Estimates from a network trained on simulations for known or invented materials

[ML-r2SCAN+rVV10] CaLaAgSe3 [P1]: compression modulus = 52 GPa
[ML-r2SCAN+rVV10] zinc triflate (ZnC2S2O6F6) [P-1]: electron effective mass m* = 1.2 m_e
[ML-r2SCAN+rVV10] Ba5Ga6O14 [Cmc2_1]: mh = 15 m_e
[ML-HSE06] Na2Ti12S25 [P1] (remark: without LO-TO splitting): top zone-centre optical mode = 445 cm-1